Crystal, Symmetry, Method, Result
Ca₄Sc₈Ge₃Bi₂₁, No. 1, ML-DFT-r2SCAN, plasma energy 2.88 eV
CeAgSn intermetallic, No. 186, ML-DFT-r2SCAN, plasma energy 0.72 eV
TiTa₆Mo₅ intermetallic, No. 65, ML-r2SCAN+rVV10, plasma energy 5.39 eV
SrAl₃Ir₁₆C₁₂ (strontium aluminum iridium carbide), No. 194, "ML-r2SCAN, from the Fermi surface", average plasma frequency ωp 2.82 eV
LaRe2Zn5, Immm, ML-DFT-r2SCAN, plasma energy 3.83 eV
Zr₂Bi₃Pd₆Rh intermetallic, No. 87, ML-DFT-r2SCAN, plasma energy 2.99 eV
Ca₂Pt₄ZnGa₃ intermetallic, No. 115, ML-DFT-r2SCAN, plasma energy 4.56 eV
Sc₄Ir₂Ag intermetallic, No. 166, ML-DFT-r2SCAN, plasma energy 3.70 eV
TiMo₂ intermetallic, No. 227, ML-DFT-r2SCAN, plasma energy 5.19 eV
MnFe₁₅B₃₂ (manganese iron boride), No. 25, ML-DFT-r2SCAN, plasma energy 2.17 eV
NbFe₉Al₂ intermetallic, No. 123, ML-DFT-r2SCAN, plasma energy 3.05 eV
AlNi5HgTe3, P3m1, ML-DFT-r2SCAN, plasma energy 3.69 eV
BaGe₂Ir₄Pd, No. 12, ML-DFT-r2SCAN, plasma energy 3.09 eV
Ca₃Y₉Cu₄Ag₁₂Sn₂₈, No. 1, ML-DFT-r2SCAN, plasma energy 2.62 eV
Ca₄Pd₃Ag intermetallic, No. 123, ML-DFT-r2SCAN, plasma energy 4.63 eV
FeRuTi₆ intermetallic, No. 123, ML-DFT-r2SCAN, plasma energy 3.49 eV